double-layer MnSeO3 / ML-r²SCAN+rVV10 (remark: this method failed a lab check) / interfacial work of separation: 0.374 J m-2
bilayer HfNCl / ML-r²SCAN+rVV10 (remark: this method failed a lab check) / interfacial work of separation: 0.251 J m-2
double-layer Cr3Te4 / ML-r²SCAN+rVV10 (remark: this method failed a lab check) / interfacial work of separation: 0.390 J m-2
bilayer HfTiSe4 / ML-r²SCAN+rVV10 (remark: this method failed a lab check) / interfacial work of separation: 0.306 J m-2
double-layer SbI3 / ML-r²SCAN+rVV10 (remark: this method failed a lab check) / interfacial work of separation: 0.192 J m-2
double-layer NbTe4Bi / ML-r²SCAN+rVV10 (remark: this method failed a lab check) / interfacial work of separation: 0.325 J m-2
double-layer CdBr(OH) / ML-r²SCAN+rVV10 (remark: this method failed a lab check) / interfacial work of separation: 0.279 J m-2
double-layer Cd3Si4O10(OH)2 / ML-r²SCAN+rVV10 (remark: this method failed a lab check) / interfacial work of separation: 0.309 J m-2
double-layer ScCl3 / ML-r²SCAN+rVV10 (remark: this method failed a lab check) / interfacial work of separation: 0.162 J m-2
bilayer TiNbSe4 / ML-r²SCAN+rVV10 (remark: this method failed a lab check) / interfacial work of separation: 0.356 J m-2
double-layer NbRuS4 / ML-r²SCAN+rVV10 (remark: this method failed a lab check) / interfacial work of separation: 0.373 J m-2
double-layer NbOBr2 / ML-r²SCAN+rVV10 (remark: this method failed a lab check) / interfacial work of separation: 0.226 J m-2
bilayer PbF4 / ML-r²SCAN+rVV10 (remark: this method failed a lab check) / interfacial work of separation: 0.437 J m-2
double-layer NbSe2O5(OH) / ML-r²SCAN+rVV10 (remark: this method failed a lab check) / interfacial work of separation: 0.340 J m-2
double-layer LaO2 / ML-r²SCAN+rVV10 (remark: this method failed a lab check) / interfacial work of separation: 0.415 J m-2
bilayer Ta2Se3 / ML-r²SCAN+rVV10 (remark: this method failed a lab check) / interfacial work of separation: 0.356 J m-2
double-layer Li2Ti(OH)6 / ML-r²SCAN+rVV10 (remark: this method failed a lab check) / interfacial work of separation: 0.527 J m-2
double-layer VZr2Te2 / ML-r²SCAN+rVV10 (remark: this method failed a lab check) / interfacial work of separation: 0.388 J m-2
double-layer TiGeTe / ML-r²SCAN+rVV10 (remark: this method failed a lab check) / interfacial work of separation: 0.462 J m-2
double-layer SeSb2S6 / ML-r²SCAN+rVV10 (remark: this method failed a lab check) / interfacial work of separation: 0.286 J m-2
double-layer CrMgTe3 / ML-r²SCAN+rVV10 (remark: this method failed a lab check) / interfacial work of separation: 0.356 J m-2
bilayer Sb2SeS2 / ML-r²SCAN+rVV10 (remark: this method failed a lab check) / interfacial work of separation: 0.287 J m-2
bilayer CuAs / ML-r²SCAN+rVV10 (remark: this method failed a lab check) / interfacial work of separation: 0.435 J m-2
bilayer CrSe2 / ML-r²SCAN+rVV10 (remark: this method failed a lab check) / interfacial work of separation: 0.441 J m-2
double-layer SbOI / ML-r²SCAN+rVV10 (remark: this method failed a lab check) / interfacial work of separation: 0.255 J m-2
bilayer Ni2BiTe2 / ML-r²SCAN+rVV10 (remark: this method failed a lab check) / interfacial work of separation: 0.443 J m-2
bilayer NiFeTe2 / ML-r²SCAN+rVV10 (remark: this method failed a lab check) / interfacial work of separation: 0.382 J m-2
bilayer PdS3 / ML-r²SCAN+rVV10 (remark: this method failed a lab check) / interfacial work of separation: 0.373 J m-2
bilayer Ta2LiF12 / ML-r²SCAN+rVV10 (remark: this method failed a lab check) / interfacial work of separation: 0.283 J m-2
double-layer ThLaTe6 / ML-r²SCAN+rVV10 (remark: this method failed a lab check) / interfacial work of separation: 0.364 J m-2
double-layer Ir2Se3 / ML-r²SCAN+rVV10 (remark: this method failed a lab check) / interfacial work of separation: 0.473 J m-2
double-layer CrCuSb2Se6 / ML-r²SCAN+rVV10 (remark: this method failed a lab check) / interfacial work of separation: 0.345 J m-2